# Neural-network predictions for possibly hypothetical materials (not simulated directly)

ML-DFT (r2SCAN) run on La2Ag2Te in R-3m finished: phonon-limited resistivity at 300 K = 76 μΩ cm
ML-DFT (r2SCAN) run on Cs2Ba2PuO6 in C2/m finished: bulk modulus = 44.5 GPa
ML-r2SCAN+rVV10 with HSE06 band edges run on ordered Mg0.75Cd0.25Te in P-43m, F_{Te} (remark: further charges may be stable) finished: transition level above valence band (0/-1) = 1.87 eV
ML-DFT (r2SCAN) run on amorphous Fe79Cu8B13 (remark: a learned potential made the glass; the modulus is about 15% above a fully relaxed glass's) finished: Young's modulus = 153 GPa
ML-r2SCAN+rVV10 with HSE06 band edges run on CdAlSbTe in R3m, Li on Cd's site, in the growth that favours it most (remark: further charges may be stable) finished: formation energy with Fermi level in mid gap = 0.26 eV
ML-DFT (r2SCAN) run on Tl on amorphous Al2O3 (remark: a learned potential made the glass; this method failed a lab check) finished: effective work function = 3.74 eV
ML-r2SCAN with HSE06's shift run on amorphous (Y2O3)0.98(Nb2O5)0.02 (remark: a learned potential made the glass; this method failed a lab check) finished: predicted Tauc gap = 4.92 eV
ML-DFT (r2SCAN) run on Zn8Ni3Ag4Pd9 in I4/mmm finished: predicted band gap = 0.00 eV
ML-r2SCAN with HSE06's shift run on amorphous Sc0.32Nb0.27Y0.25Hf0.16O1.85 (remark: a learned potential made the glass; this method failed a lab check) finished: predicted Tauc gap = 4.54 eV
ML-DFT (r2SCAN) run on (102)-oriented Ni3AlS4 surface in I-42m finished: work function = 5.57 eV
ML-DFT (r2SCAN) run on YMgBiPbS5 in P2_1 finished: mean lattice thermal conductivity with one isotope of each element at 300 K by the Boltzmann equation in r2SCAN = 1.04 W/(m K)
ML-hybrid DFT (HSE06) run on amorphous Mg0.5Si0.38Sc0.12O1.083N0.238 (remark: a learned potential made the glass) finished: predicted gap with tail states = 4.38 eV
ML-HSE06 with spin-orbit coupling where it matters, over all directions run on Ga5P3Se3 in Cc, carriers: electrons finished: mean electron mass = 0.225 m_e
ML-DFT (r2SCAN) run on a-HfSiO4 with a crystalline MoTaC2 overlayer (remark: a learned potential made the glass) finished: unrelaxed work of separation = 1.02 J/m²
ML-DFT (r2SCAN) run on Zr5P3C in P6_3/mcm finished: phonon-limited resistivity at 300 K = 95 μΩ cm
ML-r2SCAN+rVV10 run on CsYS2 in R-3m, at a temperature of 300 K finished: isotopically pure lattice thermal conductivity = 4.2 W/(m K)
ML-r2SCAN with HSE06 band edges run on LaCuSnS3 in Pnma, V_{Cu} (remark: further charges may be stable) finished: transition level above valence band (0/-1) = 0.01 eV
ML-r2SCAN+rVV10 run on amorphous Sn8Ge14Te78 (remark: a learned potential made the glass) finished: density = 5.66 g/cm³
ML-DFT (r2SCAN) run on Sr2CuZn7 in P-4m2 finished: plasma frequency = 5.61 eV
ML-r2SCAN+rVV10 run on Sc3TiN4 in Cmmm finished: shear modulus = 189 GPa
ML-r2SCAN+rVV10 run on monolayer antimonene on AuIn2(111) finished: unrelaxed work of separation = 0.55 J/m²
ML-r2SCAN+rVV10 with HSE06 band edges run on Fm-3m ScN (100)/F-43m ZnS (100) stack finished: valence offset (film less substrate) = 0.84 eV
ML-RPBE run on (10-11)-oriented Nb4CN3 surface in P-6m2 finished: adsorption energy of N by RPBE = -1.54 eV
ML-r2SCAN+rVV10 run on Im-3m Ta (100) covered by P4_2/mnm MgF2 (101), lattice match 2 (remark: this method failed a lab check) finished: work of separation = 1.17 J/m²
ML-DD-RSH-CAM run on CaTaIn3O8 in C2/c, In_{Ca} (remark: further charges may be stable) finished: transition level above valence band (+1/0) = 5.12 eV
ML-r2SCAN+rVV10 with HSE06 band edges run on P2_12_12_1 BeO2H2 (001)/P-4m2 Ga2AsP (112) [zincblende (110)] stack finished: valence offset (film less substrate) = -4.38 eV
ML-HSE06 with spin–orbit coupling run on AlAs0.75P0.25/In0.5625Al0.4375As0.875P0.125 on Ge(110) (remark: this method failed a lab check) finished: hole barrier from the first layer into the second = -0.59 eV
ML-r2SCAN+rVV10 run on HfCl3 bilayer (space group No. 151) (remark: this method failed a lab check) finished: work of separation = 0.199 J/m²
ML-DFT (r2SCAN) run on amorphous Fe63Li24W7Ta6 (remark: a learned potential made the glass) finished: density = 7.55 g/cm³
ML-DFT (r2SCAN) run on beta-NdIr2Si2 finished: shear modulus = 74 GPa
ML-hybrid DFT (HSE06) run on SeYCrO3 in P21/m finished: predicted band gap = 1.16 eV
an ML model of a learned potential run on amorphous Si0.63Y0.37O0.907N0.605 finished: density = 3.78 g/cm³